At the ML-r2SCAN meta-GGA level, tetragonal NbNi₂Cu (#123) shows a lowest plasmon energy of 14 eV.
At the ML-r2SCAN meta-GGA level, hexagonal Ca₅Al₂Zn₁₄Pt₃ (#194) shows a lowest plasmon energy of 12 eV.
According to ML-r2SCAN meta-GGA, monoclinic YAu₃Ga₃ (#11) has a lowest plasmon energy of 13 eV.
According to ML-r2SCAN meta-GGA, Sn8Mo4Pd3Au (P4/mmm) has a lowest plasmon energy of 16 eV.
At the ML-r2SCAN+rVV10 level, orthorhombic La₄I₂Cl₅ (#71) shows a lowest plasmon energy of 4 eV.
At the ML-r2SCAN meta-GGA level, tetragonal La₃YCu₁₂SiIr₃ (#139) shows a lowest plasmon energy of 13 eV.
According to ML-r2SCAN meta-GGA, orthorhombic Ca₃LaHf₂As₆ (#47) has a lowest plasmon energy of 16 eV.
According to ML-r2SCAN meta-GGA, monoclinic La₃YSn₃Pd₅Pt₄ (#6) has a lowest plasmon energy of 12 eV.
At the ML-r2SCAN meta-GGA level, orthorhombic La₂GaGe₃ (#44) shows a lowest plasmon energy of 14 eV.
According to ML-r2SCAN+rVV10, tetragonal Ba₆Mg₂SbAs₆ (#139) has a lowest plasmon energy of 9 eV.
At the ML-r2SCAN meta-GGA level, La2NiRh3Sb4 (P-4m2) shows a lowest plasmon energy of 15 eV.
At the ML-r2SCAN meta-GGA level, tetragonal LaFeHfP₂ (#119) shows a lowest plasmon energy of 16 eV.
At the ML-r2SCAN meta-GGA level, tetragonal Al₂GaSi₂Ge (#83) shows a lowest plasmon energy of 16 eV.
At the ML-r2SCAN meta-GGA level, tetragonal LaRh₂PdN (#123) shows a lowest plasmon energy of 11 eV.
At the ML-r2SCAN meta-GGA level, IrPd7Sb8 (P-3m1) shows a lowest plasmon energy of 16 eV.
At the ML-r2SCAN meta-GGA level, ZrSc4TaAs8 (P4mm) shows a lowest plasmon energy of 19 eV.